| crystal | symmetry | theory | remark | result |
|---|---|---|---|---|
| LaFe2Ni3 | P6/mmm | ML-r2SCAN | without LO-TO splitting | maximum zone-center phonon frequency (no LO-TO splitting) 293 1/cm |
| Sc₂BC₂ | I4/mmm, #139 | ML-r2SCAN+rVV10 | - | formation enthalpy -0.73 eV per atom |
| La₃YV₅Fe₄O₁₈ | Pm, #6 | ML-r2SCAN+U+rVV10 | - | predicted energy gap 0.48 eV |
| Ag5AuF4 | Cm | ML-r2SCAN | - | effective mass of electrons 0.72 mₑ |
| SrIr3Si2 | Imma | ML-r2SCAN | - | predicted energy gap 0.00 eV |
| SiC₂N₄(100) [Pn-3m]/lanthanum aluminate (11-20) [R-3c] heterointerface | - | ML-r2SCAN+rVV10 with HSE06 band edges | - | ΔEv (SiC₂N₄ relative to LaAlO₃) 0.25 eV |
| NiAl(110) on Pd2Si(11−21) (Fe2P structure) | - | ML-r2SCAN+rVV10 | this method failed a lab check | interfacial cleavage energy 2.98 J m⁻² |
| amorphous Si51La27P12H10 oxide | - | ML-r2SCAN+rVV10 | a learned potential made the glass | Young's modulus 63 GPa |
| lanthanum zirconate (110) [Fd-3m]/lead sulfide (111) [Fm-3m] heterointerface | - | ML-r2SCAN+rVV10 with HSE06 band edges | - | ΔEv (La₂Zr₂O₇ relative to PbS) -2.96 eV |
| Sn₃AlNbS₇ | P6₃, #173 | ML-r2SCAN | - | modulus of elasticity in shear 15.1 GPa |
| CeNb₂C₃ | P-3m1, #164 | ML-r2SCAN | - | modulus of elasticity in shear 149 GPa |
| SrTi₃In₂Pt₂ | P1, #1 | ML-r2SCAN+rVV10 | - | bulk modulus 91 GPa |